Estimates for ideal, clean interfaces

When Pm-3m TiIr3(100) on R-3m KYS2(10-11) is calculated with ML-r²SCAN+rVV10 (remark: this method failed a lab check: work of separation), the work per unit area to separate the interface into two free surfaces is 1.6 J/m^2.
We ran ML-r²SCAN+rVV10 on a tetragonal CdZnTe$_{2}$(100) [zincblende (110)]/chalcopyrite AgAlTe$_{2}$(103) junction and found that its work per unit area to separate the interface into two free surfaces is 0.4 J/m^2.
We ran ML-r²SCAN+rVV10 on I4/mmm WSi2(001) on Pna21 ZnSiN2(100) (remark: this method failed a lab check: work of separation) and found that its work per unit area to separate the interface into two free surfaces is 2.71 J/m^2.
When an orthorhombic perovskite NaMgF$_{3}$(010)/tetragonal AgAuF$_{4}$(100) junction is calculated with ML-r²SCAN+rVV10, the work per unit area to separate the interface into two free surfaces is 0.67 J/m^2.
We ran ML-r²SCAN+rVV10 on a tetragonal ZnSnAs$_{2}$(110)/rhombohedral KNdS$_{2}$(0001) junction and found that its work per unit area to separate the interface into two free surfaces is 0.28 J/m^2.
We ran ML-r²SCAN+rVV10 on a rhombohedral Y$_{2}$C(0001)/fcc Al(111) junction and found that its work per unit area to separate the interface into two free surfaces is 2.43 J/m^2.
When a tetragonal GeO$_{2}$(110)/tetragonal BaTiO$_{3}$(110) junction is calculated with ML-r²SCAN+rVV10, the work per unit area to separate the interface into two free surfaces is 0.99 J/m^2.
When P63/mmc Os(0001) on Pnma Ni2Ge(100) is calculated with ML-r²SCAN+rVV10, the work per unit area to separate the interface into two free surfaces is 3.73 J/m^2.
When Fm-3m TaN(100) on P42/mnm V8N(100) is calculated with ML-r²SCAN+rVV10, the work per unit area to separate the interface into two free surfaces is 4.24 J/m^2.
When a tetragonal HfH$_{2}$(101)/monoclinic TaSb$_{2}$(001) junction is calculated with ML-r²SCAN+rVV10, the work per unit area to separate the interface into two free surfaces is 2.49 J/m^2.
We ran ML-r²SCAN+rVV10 on an orthorhombic BiInO$_{3}$(110)/rhombohedral KTbS$_{2}$(10$\bar{1}$4) junction and found that its work per unit area to separate the interface into two free surfaces is 0.8 J/m^2.
We ran ML-r²SCAN+rVV10 on a hexagonal GaS(0001)/tetragonal Cu$_{2}$CdSiTe$_{4}$(001) junction and found that its work per unit area to separate the interface into two free surfaces is 0.26 J/m^2.